Estimates for ideal, clean interfaces

According to ML-predicted r2SCAN+rVV10, TmTl(110) on a TmMg(100) substrate has a work of separation of 2.11 J m-2.

At the ML-predicted r2SCAN+rVV10 level, BaNbO₃(110) on a NdSe(100) substrate shows a work of separation of 1.34 J m-2.

According to ML-predicted r2SCAN+rVV10, V₂GaC(0001) on a Fe₃O₄(111) substrate has a work of separation of 3.94 J m-2.

According to ML-predicted r2SCAN+rVV10, P63/mmc GaS(0001) on F-43m GaSb(100) has a work of separation of 0.22 J m-2.

At the ML-predicted r2SCAN+rVV10 level, Pa(110) on a β-W(111) substrate shows a work of separation of 4.88 J m-2.

At the ML-predicted r2SCAN+rVV10 level, SrPd₅(101̄0) on a ThGe(100) substrate shows a work of separation of 3.25 J m-2.

According to ML-predicted r2SCAN+rVV10, P63/mmc Ti3Al(0001) on P63/mmc WS2(0001) (remark: this method failed a lab check: work of separation) has a work of separation of 1.37 J m-2.

According to ML-predicted r2SCAN+rVV10, Bi₂MgO₆(100) on an ErAuSn(110) substrate has a work of separation of 4.13 J m-2.

At the ML-predicted r2SCAN+rVV10 level, WSi₂(001) on a Nd(0001) substrate shows a work of separation of 3.43 J m-2.

At the ML-predicted r2SCAN+rVV10 level, Li₂S(111) on a CaMg₂Sb₂(0001) substrate shows a work of separation of 0.48 J m-2.

According to ML-predicted r2SCAN+rVV10, Sc(0001) on N-ended Ti3AlN(001) (antiperovskite structure) (remark: this method has passed no lab check, and failed one on pairs that react) has a work of separation of 3.11 J m-2.

According to ML-predicted r2SCAN+rVV10, Ba₂In₂O₅(100) on a ZnAl₂Te₄(100) substrate has a work of separation of 1.83 J m-2.